Surrogate-model predictions

[ML-r2SCAN] LaAlO3 in R-3c, Ga interstitial carrying total charge +3, rhombohedral: migration barrier = 1.01 eV
[ML-predicted r2SCAN] bixbyite Y2O3, Hf_Y–V_Y pair carrying total charge -2: migration barrier = 3.19 eV
[estimated r2SCAN] ZnS, interstitial Pd atoms [+2], zinc-blende: rate-limiting migration barrier = 0.76 eV
[ML-r2SCAN] C in Fd-3m, interstitial Sb atoms [-1], diamond-cubic: energy barrier for diffusion (excluding formation) = 5.8 eV
[surrogate r2SCAN] GaSb in F-43m, vacancy-mediated Ca diffusion, zinc-blende, on Ga's site, paired with a vacancy of Ga, charge +2: migration enthalpy = 1.76 eV
[estimated r2SCAN] WSe2 in P63/mmc, mobile interstitial Cr in the +2 charge state, bulk 2H: long-range migration barrier = 1.1 eV
[ML-HSE06] ZrO2 in P42/nmc, Ba substituting Zr and migrating via a Zr vacancy with charge -6, tetragonal: long-range migration barrier = 3.11 eV
[ML-predicted HSE06] rutile SnO2, diffusing Cr interstitials [+2]: diffusion barrier = 0.94 eV
[ML-estimated r2SCAN] Si2N2O, interstitial S, q = +2, orthorhombic: migration energy = 0.94 eV
[surrogate r2SCAN] Ge in Fd-3m, vanadium migration by the interstitial mechanism, diamond-cubic, charge +3: migration barrier = 0.98 eV
[estimated r2SCAN] monoclinic HfO2, diffusing Co interstitials in the +3 charge state: migration enthalpy = 3.49 eV
[estimated r2SCAN] Cu in Fm-3m, vacancy-mediated chromium diffusion, fcc, on Cu's site, paired with a vacancy of Cu: rate-limiting migration barrier = 0.75 eV
[ML-predicted r2SCAN] CaF2 in Fm-3m, interstitial Au diffusion, fluorite-type, charge +2: migration barrier = 1.88 eV
[ML-r2SCAN] InP in F-43m, vanadium migration by the interstitial mechanism, zinc-blende, charge 0: migration barrier = 0.96 eV
[estimated r2SCAN] In2O3 in Ia-3, interstitial Cr diffusion, bixbyite, charge +2: activation energy for migration = 1.08 eV
[surrogate HSE06] ZnTe in F-43m, mobile interstitial Al with charge +3, zinc-blende: energy barrier for diffusion (excluding formation) = 1.23 eV